Learned estimates of DFT results for real and hypothetical materials (not calculations):

[ML-r2SCAN+rVV10] Br4GdNa [#2] (remark: without LO-TO splitting): highest-frequency Γ mode without LO–TO splitting = 195 1/cm
[ML-r2SCAN+U] Co9F32Mn3Pd4 [#65] (remark: without LO-TO splitting): highest-frequency Γ mode without LO–TO splitting = 540 1/cm
[ML-HSE06] O6OsZr2 [#12] (remark: without LO-TO splitting): highest-frequency Γ mode without LO–TO splitting = 787 1/cm
[ML-HSEsol] As2SnSr [#140] (remark: without LO-TO splitting): highest-frequency Γ mode without LO–TO splitting = 230 1/cm
[ML-r2SCAN+U] Li2MnO8Ti3 [#159] (remark: without LO-TO splitting): highest-frequency Γ mode without LO–TO splitting = 755 1/cm
[ML-r2SCAN+U] CaZnNiF6 [P3] (remark: without LO-TO splitting): highest-frequency Γ mode without LO–TO splitting = 477 1/cm
[ML-r2SCAN] Al2Br9Lu [#164] (remark: without LO-TO splitting): highest-frequency Γ mode without LO–TO splitting = 444 1/cm
[ML-r2SCAN] As2H5O10P3 [#33] (remark: without LO-TO splitting): highest-frequency Γ mode without LO–TO splitting = 3207 1/cm
[ML-r2SCANh] O6SnTi2 [#29] (remark: without LO-TO splitting): highest-frequency Γ mode without LO–TO splitting = 832 1/cm
[ML-r2SCAN] S5Si3 [#2] (remark: without LO-TO splitting): highest-frequency Γ mode without LO–TO splitting = 640 1/cm
[ML-r2SCAN] BeFeMnRu [#216] (remark: without LO-TO splitting): highest-frequency Γ mode without LO–TO splitting = 448 1/cm
[ML-r2SCAN] Lu2S18Sc9Y [#11] (remark: without LO-TO splitting): highest-frequency Γ mode without LO–TO splitting = 385 1/cm
[ML-r2SCAN+U] As6CoK3O12 [#148] (remark: without LO-TO splitting): highest-frequency Γ mode without LO–TO splitting = 846 1/cm
[ML-r2SCAN+rVV10] CsDy2Ag3Se5 [Cmcm] (remark: without LO-TO splitting): highest-frequency Γ mode without LO–TO splitting = 195 1/cm
[ML-r2SCAN+U] CoCuO4Ti [#74] (remark: without LO-TO splitting): highest-frequency Γ mode without LO–TO splitting = 692 1/cm
[ML-r2SCAN] AsBaO6Sb [#149] (remark: without LO-TO splitting): highest-frequency Γ mode without LO–TO splitting = 699 1/cm
[ML-r2SCAN+U] Ga2Mn2O9S [#15] (remark: without LO-TO splitting): highest-frequency Γ mode without LO–TO splitting = 1068 1/cm
[ML-r2SCAN] Hf2InZn2 [#65] (remark: without LO-TO splitting): highest-frequency Γ mode without LO–TO splitting = 234 1/cm
[ML-r2SCAN] RhSn16Sr32 [#229] (remark: without LO-TO splitting): highest-frequency Γ mode without LO–TO splitting = 158 1/cm
[ML-r2SCAN] AlAs7Rh8S24 [P1] (remark: without LO-TO splitting): highest-frequency Γ mode without LO–TO splitting = 439 1/cm
[ML-r2SCAN+rVV10] Fr6Cd2SnI12 [Pmc21] (remark: without LO-TO splitting): highest-frequency Γ mode without LO–TO splitting = 152 1/cm
[ML-r2SCAN] Ra2InTaO6 [Fm-3m] (remark: without LO-TO splitting): highest-frequency Γ mode without LO–TO splitting = 796 1/cm
[ML-r2SCAN+rVV10] Ba8Cd4S5Se15Sn4 [#12] (remark: without LO-TO splitting): highest-frequency Γ mode without LO–TO splitting = 369 1/cm
[ML-r2SCAN] Ir2Y [#227] (remark: without LO-TO splitting): highest-frequency Γ mode without LO–TO splitting = 235 1/cm
[ML-HSE06] MoNbO4 [#88] (remark: without LO-TO splitting): highest-frequency Γ mode without LO–TO splitting = 810 1/cm
[ML-r2SCAN] NbO7P2 [#1] (remark: without LO-TO splitting): highest-frequency Γ mode without LO–TO splitting = 1237 1/cm
[ML-r2SCAN] RuPdO4 [Cmmm] (remark: without LO-TO splitting): highest-frequency Γ mode without LO–TO splitting = 706 1/cm
[ML-r2SCAN] Mn2Se4Zr [#1] (remark: without LO-TO splitting): highest-frequency Γ mode without LO–TO splitting = 252 1/cm
[ML-r2SCANh] AgF16K7Nb8O16 [#6] (remark: without LO-TO splitting): highest-frequency Γ mode without LO–TO splitting = 969 1/cm
[ML-r2SCANh] C8H8HoNO9 [P-1] (remark: without LO-TO splitting): highest-frequency Γ mode without LO–TO splitting = 3734 1/cm
[ML-r2SCAN] Ag2Mg3Na2O8Zn3 [#195] (remark: without LO-TO splitting): highest-frequency Γ mode without LO–TO splitting = 645 1/cm
[ML-r2SCAN+U] Al3Cr3O21SrTe3V [#163] (remark: without LO-TO splitting): highest-frequency Γ mode without LO–TO splitting = 812 1/cm